Surrogate-model predictions for materials that may not exist:

Calculations on Y$_2$Ni$_3$Si$_5$ (space group Ibam, #72) with ML-r²SCAN yield a spin polarisation of the current of 12 %. Calculations on Cu$_3$VAg$_4$ (space group P-43m, #215) with ML-r2SCAN+rVV10 yield a spin polarisation of the current of -1 %. With ML-r²SCAN, we obtain for Y2Mo (space group Cmcm) a spin polarisation of the current of 2 %. Calculations on Mo$_4$Ni$_5$Pt$_3$ (space group P-1, #2) with ML-r²SCAN yield a spin polarisation of the current of 4 %. With ML-r²SCAN, we obtain for Ag$_2$BiMnS$_4$ (space group Pmn2$_1$, #31) a spin polarisation of the current of 100 %. Calculations on FeIn$_2$Al (space group I-4m2, #119) with ML-r²SCAN yield a spin polarisation of the current of 44 %. Calculations on Hf4MnCu (space group P4/mmm) with ML-r²SCAN yield a spin polarisation of the current of 7 %. Calculations on FePd$_5$O$_4$ (space group Pmm2, #25) with ML-r²SCAN yield a spin polarisation of the current of 1 %.